# Predictions of a model fitted to DFT

ML-r2SCAN+rVV10 gives NbN(100)/1L GeSe a work of adhesion W_adh for rigid separation of 1.57 J/m². ML-r2SCAN+rVV10 gives In(101)/1L h-BN a work of adhesion W_adh for rigid separation of 0.30 J/m². ML-r2SCAN+rVV10 gives Ru(11-20)/1L GeSe a work of adhesion W_adh for rigid separation of 5.01 J/m². ML-r2SCAN+rVV10 predicts that In(101)/1L WSSe (S side down) has a work of adhesion W_adh for rigid separation of 0.42 J/m². ML-r2SCAN+rVV10 gives Os(0001)/1L GaTe a work of adhesion W_adh for rigid separation of 1.24 J/m². ML-r2SCAN+rVV10 gives NbN(100)/1L BiOI a work of adhesion W_adh for rigid separation of 0.69 J/m². ML-r2SCAN+rVV10 predicts that Ni(100)/1L GaSe has a work of adhesion W_adh for rigid separation of 1.13 J/m². ML-r2SCAN+rVV10 predicts that Ru(0001)/1L Bi2Se3 has a work of adhesion W_adh for rigid separation of 2.11 J/m². ML-r2SCAN+rVV10 predicts that Ti3C2Cl2/1L HfSe2 has a work of adhesion W_adh for rigid separation of 0.24 J/m². ML-r2SCAN+rVV10 predicts that monolayer SnSe2 on Ti3C2Cl2 has a work of adhesion W_adh for rigid separation of 0.23 J/m². ML-r2SCAN+rVV10 gives Zn(0001)/1L MoTe2 a work of adhesion W_adh for rigid separation of 0.47 J/m². ML-r2SCAN+rVV10 predicts that TiSe2/1L h-BN has a work of adhesion W_adh for rigid separation of 0.26 J/m². ML-r2SCAN+rVV10 predicts that Re(0001)/1L ZrS3 has a work of adhesion W_adh for rigid separation of 3.40 J/m². ML-r2SCAN+rVV10 predicts that Pt(100)/1L TiS3 has a work of adhesion W_adh for rigid separation of 2.16 J/m². ML-r2SCAN+rVV10 predicts that TaC(100)/1L WSe2 has a work of adhesion W_adh for rigid separation of 0.60 J/m². ML-r2SCAN+rVV10 predicts that Os(10-10)/1L PtSe2 has a work of adhesion W_adh for rigid separation of 2.44 J/m². ML-r2SCAN+rVV10 predicts that monolayer PtSe2 on Sn(101) has a work of adhesion W_adh for rigid separation of 0.48 J/m². ML-r2SCAN+rVV10 predicts that TiC(100)/1L SnO has a work of adhesion W_adh for rigid separation of 0.77 J/m². ML-r2SCAN+rVV10 gives monolayer BiOI on VTe2 a work of adhesion W_adh for rigid separation of 0.23 J/m². ML-r2SCAN+rVV10 gives monolayer MoS2 on TiSe2 a work of adhesion W_adh for rigid separation of 0.28 J/m². ML-r2SCAN+rVV10 predicts that Pb(111)/1L InSe has a work of adhesion W_adh for rigid separation of 0.35 J/m². ML-r2SCAN+rVV10 gives Cu(110)/1L WSSe (Se side down) a work of adhesion W_adh for rigid separation of 0.87 J/m². ML-r2SCAN+rVV10 gives TiC(100)/1L HfSe2 a work of adhesion W_adh for rigid separation of 0.48 J/m². ML-r2SCAN+rVV10 gives Cu(110)/1L SnSe2 a work of adhesion W_adh for rigid separation of 3.69 J/m². ML-r2SCAN+rVV10 gives monolayer ZrS2 on NbC(100) a work of adhesion W_adh for rigid separation of 1.06 J/m². ML-r2SCAN+rVV10 gives Mo(110)/1L PbI2 a work of adhesion W_adh for rigid separation of 2.13 J/m². ML-r2SCAN+rVV10 predicts that Pt(111)/1L WSe2 has a work of adhesion W_adh for rigid separation of 0.94 J/m². ML-r2SCAN+rVV10 predicts that monolayer Bi2Se3 on Co(0001) has a work of adhesion W_adh for rigid separation of 1.94 J/m². ML-r2SCAN+rVV10 gives TiN(100)/1L WSSe (S side down) a work of adhesion W_adh for rigid separation of 0.69 J/m². ML-r2SCAN+rVV10 predicts that Ag(111)/1L WSSe (Se side down) has a work of adhesion W_adh for rigid separation of 0.61 J/m². ML-r2SCAN+rVV10 predicts that monolayer PbI2 on Ti2CCl2 has a work of adhesion W_adh for rigid separation of 0.19 J/m². ML-r2SCAN+rVV10 gives ZrSiS/1L HfSe2 a work of adhesion W_adh for rigid separation of 0.27 J/m².